Properties predicted by machine learning for materials that may not exist

formula & space group & case & functional & result \\
\hline
PtCaLa2O6 & #119 & - & ML-r²SCAN & bulk modulus K 135 GPa \\
SrPt2Al5 & Immm & (112) surface & ML-r²SCAN & surface energy σ 1.25 J/m^2 \\
CsAs3P3F22 & #47 & - & ML-r2SCAN and HSE06 & ε∞ 1.95 \\
SrO(100) [Fm-3m] with a BaMgF4(010) [Cmc2_1] overlayer & - & - & ML-r2SCAN+rVV10 with HSE06 band edges & valence band lineup (film measured from the substrate) -4.61 eV \\
Au6PdSr & #123 & - & ML-r²SCAN & ωp 5.06 eV \\
PdSrBr6 & #166 & - & ML-r2SCAN+rVV10 & mh* 1.21 mₑ \\
sodium indate & #166 & at 300 K & ML-r²SCAN & isotopically pure lattice thermal conductivity 11.1 W/(m K) \\
Mo2Re4MgRa2As16 & #1 & - & ML-r2SCAN+rVV10 & bulk modulus K 73 GPa \\